Q: What does ML-r²SCAN give for BaO6PdPo2 (C2/c)?
A: The static dielectric constant κ is 14.7.

Q: What does ML-r²SCAN give for Zn2InRuO6 (P222)?
A: The static dielectric constant κ is 24.3.

Task: estimate the ML-r2SCAN+U, with HSE06's ε∞ result for HfO5Ti2 (Cc).
Answer: static dielectric constant κ 18.1

Task: estimate the ML-r2SCAN and r2SCAN+rVV10 result for AgCdGaS3 (Cm).
Answer: static dielectric constant κ 9.2

Task: estimate the ML-r²SCAN result for Ba2RhF8 (C2/m).
Answer: static dielectric constant κ 7.4

Q: What does ML-r2SCANh give for LiMo2O8Pr (P-1)?
A: The static dielectric constant κ is 11.1.

Q: What does ML-r2SCAN and r2SCAN+rVV10 give for Cu3NbS3Se (C2/m)?
A: The static dielectric constant κ is 6.9.

Q: What does ML-r²SCAN give for Sr3Zn2Fe2SO7 (Pmmm)?
A: The static dielectric constant κ is 20.7.

Q: What does ML-r2SCAN and r2SCAN+rVV10 give for Cs2(SeO3)2(SeO4) (Cmc21)?
A: The static dielectric constant κ is 6.15.

Task: estimate the ML-r²SCAN result for AlBaLaO6Ti (P4mm).
Answer: static dielectric constant κ 36.5

Q: What does ML-r2SCAN+U and HSE06 give for CKO5Pu (P1)?
A: The static dielectric constant κ is 7.0.

Q: What does ML-r²SCAN give for Ca2P2S6 (Pmmn)?
A: The static dielectric constant κ is 9.3.

Task: estimate the ML-HSE result for Bi6O20P4Pb (P-1).
Answer: static dielectric constant κ 37.8

Task: estimate the ML-r2SCAN and HSE06 result for IrO6PtSr2 (C2/m).
Answer: static dielectric constant κ 16.3

Task: estimate the ML-r2SCAN and r2SCAN+rVV10 result for Cd3Mg5Se7Te (P1).
Answer: static dielectric constant κ 7.7

Task: estimate the ML-r2SCAN and r2SCAN+rVV10 result for Se4Sn3Sr (Pm).
Answer: static dielectric constant κ 35.1

Task: estimate the ML-r2SCAN+U and HSE06 result for Br2FeMnO4Th (P-1).
Answer: static dielectric constant κ 14.1

Q: What does ML-r²SCAN give for Pr2PdSnO7 (Imma)?
A: The static dielectric constant κ is 17.5.

Q: What does ML-HSE give for O8Si3Zr (P3221)?
A: The static dielectric constant κ is 5.73.

Task: estimate the ML-r2SCANh result for Bi2O11Te4 (C2/c).
Answer: static dielectric constant κ 32.7

Q: What does ML-r2SCANh give for AlCuInO4 (R3m)?
A: The static dielectric constant κ is 11.2.

Q: What does ML-r2SCAN+rVV10 give for PrPS (Pnma)?
A: The static dielectric constant κ is 16.9.

Q: What does ML-r2SCAN+U+rVV10 and HSE06 give for Fr2MgO2 (I4/mmm)?
A: The static dielectric constant κ is 11.9.

Q: What does ML-r2SCANh give for FrHO4SiSr (P21)?
A: The static dielectric constant κ is 9.3.